compound, symmetry, system, theory, remark, result
Mg₈Sb₅I, "I4̄, #82", -, ML-r2SCAN+rVV10, -, rigidity modulus 17 GPa
NpPb₂Au₄O₉, "P6₃/m, #176", -, ML-DFT (r2SCAN), -, electron effective mass m* 9 m₀
Al2Te3, P61, "Cr on Al's site, in the growth that favours it most", ML-r2SCAN with HSE06 band edges, further charges may be stable, defect formation energy at mid-gap 0.9 eV
"amorphous SiO₂/HfO₂ with a mixed-oxide dipole layer (50% In, 50% V)", -, -, ML-DFT (r2SCAN), a learned potential made the glass; this method failed a lab check; the HfO2 is largely crystalline, shift in threshold voltage -0.14 V
Al3C2, P-3m1, "C and Al on each other's sites, charge: 0", ML-DFT (r2SCAN), -, energy cost of swapping two nearby atoms 6.0 eV
Zn, "I4/mmm, #139", dilute Cu solute, ML-DFT (r2SCAN), -, ΔH_sol (elemental solute reference) 0.1 eV
Cu₂WS₄, "I4̄2m, #121", "W-on-S antisite defect (WS), at the chemical potential limit most favorable to the defect", ML-r2SCAN+rVV10 with HSE06 band edges, further charges may be stable, defect formation energy at mid-gap 7.3 eV
AlPb gate on a-HfSiO₄, -, -, ML-DFT (r2SCAN), a learned potential made the glass; this method failed a lab check, "effective gate work function φ_m,eff 4.1 eV"
SrGaAlSe₄, "P4/nbm, #125", -, ML-r2SCAN+rVV10, -, effective mass of holes 0.9 m₀
"germanium-arsenic-tellurium glass (60 at.% Ge, 11 at.% As and 29 at.% Te)", -, -, ML-DFT (r2SCAN), a learned potential made the glass, total dielectric constant (electronic + ionic) 27
P₂₆Zn₄.₆O₆₉.₅ glass, -, -, ML-r2SCAN+rVV10, a learned potential made the glass, E-modulus 52 GPa
monolayer HfS2 on Rh(111), -, -, ML-r2SCAN+rVV10 with HSE06 band edges, this method failed a lab check, Φ_Bn 0.6 eV
In₂₉.₄Zn₁₃.₂O₅₇.₄ glass, -, -, ML-r2SCAN+rVV10, a learned potential made the glass, mass density (ρ) 6.6 g/cc
Sr₂ZrO₄, "I4₁/acd, #142", -, ML-DFT (r2SCAN), without LO-TO splitting, top zone-centre optical mode 737 cm-1
MAX-phase Ti₂AlN(0001) contact to orthorhombic CaNb₂O₄(011), -, -, ML-r2SCAN+rVV10 with HSE06 band edges, this method failed a lab check, Φ_Bn 1.6 eV
antiperovskite Mg₃PN, -, "neutral N vacancy (VN), under nitrogen-rich conditions", ML-DFT (r2SCAN), -, formation enthalpy 4.5 eV